| crystal | space group | system | method | remark | result |
|---|---|---|---|---|---|
| orthorhombic CMnBiO4(100) slab | Pnma | - | ML-r2SCAN+U+rVV10 | - | E_vac − E_VBM 4.9 eV |
| tetragonal CuCeSb2(001) slab | P4/nmm | - | ML-r²SCAN | - | work function φ 4.6 eV |
| tetragonal Al2Ge2O7 | I-4m2 | - | ML-r²SCAN | without LO-TO splitting | maximum zone-center phonon frequency (no LO-TO splitting) 955 cm⁻¹ |
| Ba8Nb20Se27S9 | P4/mmm | - | ML-r²SCAN | - | electrical resistivity at 300 K 178 micro-ohm cm |
| hexagonal Fe5Si3S | P63/mcm | - | ML-r²SCAN | - | electrical resistivity at 300 K 79 micro-ohm cm |
| non-crystalline Si74Ta11Fe8Al7 | - | - | ML-r²SCAN | a learned potential made the glass | density 5.4 g/cm3 |
| monoclinic RhI2Br(021) slab | C2/m | from the bulk band edges | ML-HSE | - | E_vac − E_VBM 6.5 eV |
| amorphous As47Ga8Se31Te14 | - | - | ML-r2SCAN+D3 | a learned potential made the glass | estimated band gap excluding tail states 1.3 eV |
| Mg2AgBiS4 | Fmm2 | Mg on Bi's site | ML-r2SCAN with HSE06 band edges | further charges may be stable | acceptor level (0/−) above E_v 0.1 eV |
| NiAl(110) deposited on La-terminated X1 oxyorthosilicate-type La2SiO5(010) | - | - | ML-r2SCAN+rVV10 | this method failed a lab check | work of separation W_sep 1.0 J m-2 |
| CrCoSe2O7 | P-1 | at 300 K | ML-r²SCAN | - | lattice thermal conductivity without isotope scattering 5 W/m-K |
| non-crystalline GeO2-SrO (molar ratio 69:31) | - | - | ML-r2SCAN+rVV10 | a learned potential made the glass | density 4.4 g/cm3 |
| orthorhombic TaLiRb2Te2Se2 | Fdd2 | - | ML-r2SCAN+rVV10 | - | estimated band gap 1.9 eV |
| MoB2(10-14) on a V3Si(110) substrate | - | - | ML-r2SCAN+rVV10 | this method failed a lab check | work of separation W_sep 5.4 J m-2 |
| orthorhombic Mn3Nb5 | Cmmm | - | ML-r²SCAN | - | compression modulus 204 GPa |
| Cs2Na2ZrSe4 | P42/mcm | temperature: 300 | ML-r2SCAN+rVV10 | - | isotropic average of the lattice thermal conductivity tensor at room temperature without isotopic disorder (phonon Boltzmann equation, r2SCAN meta-GGA) 0.6 W/m-K |